At the ML-r2SCAN+rVV10 level, Y6GaSe3S2 (#38) shows an interband ε2 at 5 eV of 5.98.

According to ML-r2SCAN, GdSc4Co3Si2Rh10 (#1) has an interband ε2 at 5 eV of 10.3.

According to ML-r2SCAN, TmNbNiPt7 (#65) has an interband ε2 at 5 eV of 8.31.

At the ML-r2SCAN level, MnInZrS3 (#12) shows an interband ε2 at 5 eV of 7.68.

At the ML-r2SCAN+rVV10 level, Cu4Sn2Te5 (#119) shows an interband ε2 at 5 eV of 7.63.

According to ML-r2SCAN, YSc2CeZn4 (#166) has an interband ε2 at 5 eV of 6.19.

According to ML-r2SCAN, LaMnCuSn2 (#119) has an interband ε2 at 5 eV of 8.9.

At the ML-r2SCAN level, La2Mg6Ge3 (#189) shows an interband ε2 at 5 eV of 5.99.